Predictions of a model fitted to DFT:

KTaO₃/NaSbO₃, pseudomorphic on PrScO₃(001) was studied in an ML model of a dielectric-dependent hybrid + spin-orbit coupling (remark: this method failed a lab check), where its valence band discontinuity ΔEv (positive if higher in the first layer) equals 0.4 eV.
PbTiO₃/AgSb₀.₇₅Nb₀.₂₅O₃, pseudomorphic on KTaO₃(001) was studied in an ML model of a dielectric-dependent hybrid + spin-orbit coupling (remark: this method failed a lab check), where its valence band discontinuity ΔEv (positive if higher in the first layer) equals 0.6 eV.
β-Al₀.₅In₀.₂₅Ga₁.₂₅O₃/β-Ga₀.₅Al₁.₅O₃, pseudomorphic on β-Al₁.₂₅In₀.₅Ga₀.₂₅O₃(2̄01) was studied in an ML model of a dielectric-dependent hybrid + spin-orbit coupling (remark: this method failed a lab check), where its valence band discontinuity ΔEv (positive if higher in the first layer) equals 0.5 eV.
NaSbO₃/AgNb₀.₅Ta₀.₅O₃, pseudomorphic on SrTiO₃(001) was studied in an ML model of a dielectric-dependent hybrid + spin-orbit coupling (remark: this method failed a lab check), where its valence band discontinuity ΔEv (positive if higher in the first layer) equals -1.5 eV.